Machine-learning estimates, not calculations

3C-SiC (F-43m), interstitial K next to interstitial vanadium (V, which isn't a vacancy) by ML-estimated HSE06 (remark: shallow levels aren't counted) => (+1/0) donor level above the valence band 2.13 eV
monoclinic HfO₂ (P2₁/c, monoclinic), Liᵢ-As_{O} complex by estimated HSE06 (remark: shallow levels aren't counted) => (0/-2) transition level above the valence band 5.5 eV